Formula; Symmetry; System; Theory; Remark; Result
amorphous Ti63Si37 oxide; -; -; ML-r²SCAN with HSE06's shift; "a learned potential made the glass; this method failed a lab check"; predicted Tauc-plot optical bandgap 4.34 eV
amorphous Zr73N16Sn11; -; -; ML-r2SCAN; "a learned potential made the glass; the modulus is about 15% above a fully relaxed glass's"; elastic modulus 104 GPa
RbHf3Sc2Cr2N7; P63/mmc; -; ML-r2SCAN; -; G 116 GPa
Cs2ThCl8; C2/m, No. 12; (312) slab, from the bulk band edges; ML-HSE06; -; VBM depth below vacuum 7.89 eV
β-Al0.75In0.5Ga0.75O3/β-AlGaO3 on β-Al0.5In0.25Ga1.25O3(−201); -; -; an ML model of a dielectric-dependent hybrid + SOC; this method failed a lab check; CBM of β-AlGaO3 relative to β-Al0.75In0.5Ga0.75O3 0.56 eV
Ta5B6; Cmmm, No. 65; (131) slab; ML-RPBE; -; ΔE_H (RPBE) -0.32 eV
I-42d MgGeAs2 (100)/I-42d CuGaS2 (101) heterostructure; -; -; ML-r²SCAN+rVV10 with HSE06 band edges; -; VBM of MgGeAs2 relative to CuGaS2 0.47 eV
Ca7AuN2; P4/mmm, No. 123; (221) slab; ML-RPBE; -; ΔE_C (RPBE) 2.63 eV
BaNb2O6; R3m, No. 160; -; ML-r2SCAN; without LO-TO splitting; ω_max(Γ) 879 cm⁻¹
P-3m1 MgO2H2(0001) on Pna21 CdP2(100); -; -; ML-r²SCAN+rVV10; this method failed a lab check; interface separation energy 0.35 J m-2
I-42d CdSnP2 (110)/R-3m RbSmSe2 (10-11); -; -; ML-r²SCAN+rVV10; this method failed a lab check; interface separation energy 0.45 J m-2
junction between Ga0.25In0.75As and Al0.3125In0.6875P (substrate: GaAs(001)); -; -; ML-HSE06 + SOC; this method failed a lab check; CBM of In0.6875Al0.3125P relative to In0.75Ga0.25As 0.83 eV
Ti4CN3; R-3m; -; ML-r2SCAN; -; bulk resistivity at room temperature 18.7 uOhm cm
RbCoIrS3; P2_1/m, No. 11; -; ML-r2SCAN; -; effective mass of a hole (m*h) 4.9 m_e
Pd8Sc27C24; R32; (0001) surface; ML-RPBE; -; ΔE_Cl (RPBE) -1.16 eV
BiPa3(PO4)6; R3, No. 146; -; ML-r2SCAN; -; εs 9.9
Hf18Bi5Te6As11; I-4m2; -; ML-r²SCAN+rVV10; -; ΔEf -0.87 eV per atom
Rb2YAu2Ni7Lu12O36; Pm, No. 6; -; ML-r2SCAN; -; G 70 GPa
Ba2AgAu2; C2/m, No. 12; (101) slab; ML-r2SCAN; -; work function Φ 2.49 eV
Pd; Fm-3m; dilute Ir solute; ML-r2SCAN; -; dissolution energy from the elemental solute 0.46 eV
a-ZrO2/crystalline Hf3Al interface, with 2 interfacial O atoms per nm²; -; -; ML-r2SCAN; "a learned potential made the glass; this method failed a lab check"; eWF 3.56 eV
BeGa2SnAs4; I-42m; (100) surface; ML-r²SCAN+rVV10; -; VBM depth below vacuum 5.14 eV
La3EuThO4Te; Pm, No. 6; -; ML-HSE06; -; predicted band-gap energy 0.26 eV
junction between Cd0.5Mg0.5S0.625Se0.375 and AlAs (substrate: In0.2Ga0.8As(001)); -; -; ML-HSE06 + SOC; this method failed a lab check; CBM of AlAs relative to Cd0.5Mg0.5S0.625Se0.375 0.42 eV
Sc; Im-3m, No. 229; dilute solid solution of rhodium; ML-r2SCAN; -; dissolution energy from the elemental solute -1.49 eV
Rb5Se2F; Imm2; -; ML-r2SCAN; -; ΔEf -1.61 eV per atom
Pbam Y4C5 (010)/R-3m MgCN2 (11-20); -; -; ML-r²SCAN+rVV10; this method failed a lab check; interface separation energy 1.18 J m-2
bilayer Hf3Se2; -; -; ML-r²SCAN+rVV10; this method failed a lab check; separation work 0.502 J m-2
La6VSi6Ni5; Pmmn; Ni and V on each other's sites, charge: 0; ML-r2SCAN; -; energy required to interchange two atoms on nearby lattice sites 0.76 eV
ZnCd9Bi2Te11Se2; Cmcm, No. 63; -; ML-r²SCAN+rVV10; -; effective mass of a hole (m*h) 0.65 m_e
amorphous Se59Sb18Te13As10; -; -; ML-r²SCAN+D3; a learned potential made the glass; predicted bandgap without tail states 1.18 eV
V5Ge3B; P6_3/mcm, No. 193; interstitial B (B_i) diffusion, path: the easiest; ML-r²SCAN on a learned potential's paths; -; diffusion barrier 0.94 eV